Machine-learning estimates for real and hypothetical materials (not first-principles results):

Lu3YC3 (R3c) was studied in ML-r2SCAN meta-GGA, where its mean linear thermal expansion at 300 K equals 8.1 ppm/K. zinc tin trioxide (R-3) (temperature: 300) was studied in ML-r2SCAN meta-GGA, where its mean lattice thermal conductivity with one isotope of each element at 300 K by the Boltzmann equation in r2SCAN equals 7.1 W/(m K). A C-for-O substitution in TiSnO4 (Cmmm) was studied in ML-HSE06 hybrid DFT (remark: further charges may be stable), where its transition level above valence band (+1/0) equals 2.57 eV. P4/nmm PrOBr(001) on R-3m RbPrSe2(10-11) was studied in ML-r2SCAN+rVV10 with HSE06 band edges (remark: 4f levels left out), where its valence offset (film less substrate) equals -2.33 eV. The (0001) surface of Ho3AlO6 (R-3) was studied in ML-r2SCAN meta-GGA, where its surface energy equals 1.51 J/m². Within ML-r2SCAN meta-GGA, the Zn_Al + Al_Zn antisite pair in ZnAl3O5 (P-1) (charge: 0) is found to have an energy to exchange two nearby atoms of 0.42 eV. Within ML-r2SCAN+rVV10 with HSE06 band edges, Pmn21 AgCd2GaS4(010) on I4/mcm AgAuF4(112) is found to have a valence offset (film less substrate) of 1.04 eV. the Ti5Ge3/Si(110) interface, with Ga segregation was studied in ML-r2SCAN meta-GGA, where its interface energy equals 0.50 J/m². amorphous Se-As-Te-Ge-Ga (23 at.% As, 14 at.% Te, 9 at.% Ge and 6 at.% Ga, balance Se) was studied in ML-r2SCAN+D3 (remark: a learned potential made the glass), where its formation energy equals -0.10 eV/atom. Within ML-r2SCAN meta-GGA, a (100) slab of ScOs (Pm-3m) is found to have a surface energy of 2.33 J/m². Ru2Si on 3C-SiC(001) was studied in ML-r2SCAN meta-GGA, where its interface energy equals 1.61 J/m². Substitutional Se in elemental phosphorus (P-1) was studied in ML-HSE06 hybrid DFT (remark: further charges may be stable), where its transition level above valence band (+1/0) equals 1.09 eV.